Learned estimates of DFT results for known or invented materials:

Ac₄La₂Zr₆Se₆O₁₅ (No. 139) | ML-r²SCAN shifted to the HSE06 gap | estimated onset above band gap: 0.65 eV
LaPtSi (No. 62), neutral vacancy on the Si sublattice (VSi), Si-rich | ML-r²SCAN | change of net moment: 0.0 μB
ScPt₉Si₂ (No. 123) | ML-r²SCAN | absorption of a small sphere in water (400 to 700 nm): 8.2 μm²/μm³
Sr₃AlF₉ (No. 62) | ML-r²SCAN | distance to the next valence band: 0.00 eV
Ni₃Ge₂ (No. 1) | ML-r²SCAN | states at Fermi level: 0.40 per eV per atom
LaSc3Ti12W2N18 (I4/mmm) | ML-r²SCAN | Young's modulus: 405 GPa
Y6CuIr4Au (P4/mmm) | ML-r²SCAN | elastic constant (C12): 91 GPa
(010)-oriented Ba₂La₂O₅ surface (No. 55), from the bulk band edges | ML-r²SCAN | electron affinity: 0.3 eV